Formula	Symmetry	Case	Theory	Remark	Result
K3Sr3AlP4	Imma	-	ML-r2SCAN, quasi-harmonic to first order	-	average linear CTE at 300 K (r2SCAN) 17.3 ×10⁻⁶ K⁻¹
CaZn$_2$As$_2$(10-11) covered by YMg(100)	-	-	ML-r2SCAN+rVV10 with HSE06 band edges	this method failed a lab check	n-SBH 0.52 eV
amorphous Cu82P12Ni6	-	-	ML-DFT (r2SCAN)	a learned potential made the glass	mass density (ρ) 8.27 g/cc
In$_2$CrSnF$_8$	P-1	-	ML-r2SCAN+U+rVV10	without LO-TO splitting	maximum zone-center phonon frequency (no LO-TO splitting) 505 cm-1
LiTi$_3$N$_4$	Pm-3m	-	ML-DFT (r2SCAN)	-	heat of formation -1.69 eV/atom
ScAgO$_2$ (11-2) surface	P2$_1$/m	from the bulk band edges	ML-hybrid DFT (HSE06)	-	ionization potential (IP) 5.84 eV
Te$_4$(C$_2$Se$_6$)$_3$	P2$_1$/c	vacant Se site	ML-hybrid DFT (HSE06)	further charges may be stable	E(0/-) - E$_{VBM}$ 1.35 eV
amorphous Mg55Sc25Si13Ti7 oxide	-	-	an ML model of a learned potential	-	mass density (ρ) 3.25 g/cc
film of Sc on InP(110)	-	-	ML-DFT (r2SCAN)	-	interfacial energy σ -3.61 J m⁻²
NdZnSn	P63/mmc	-	ML-DFT (r2SCAN)	-	plasma energy ħω_p 2.12 eV
W host with Ge solute at T = 650 K	-	-	ML-DFT (r2SCAN)	-	GB segregation free energy -1.51 eV
film of TaN on AlSb(001)	-	-	ML-DFT (r2SCAN)	-	interfacial energy σ -0.82 J m⁻²
Dy$_2$MgS$_4$	C2/m	temperature: 300	ML-DFT (r2SCAN)	-	lattice contribution to the thermal conductivity at 300 K (directional average, single isotope per element, r2SCAN + BTE) 3.4 W/(m K)
Ca2Os7O11	C2/m	-	ML-r2SCAN+U	-	conduction-band effective mass 2.9 mₑ
two-layer GeSeTe	-	-	ML-r2SCAN+rVV10	this method failed a lab check	ideal work of separation 0.286 J m⁻²
amorphous SiGeO$_x$ (Si:Ge = 61:39)	-	-	ML-DFT (r2SCAN)	a learned potential made the glass	ε(0) 4.40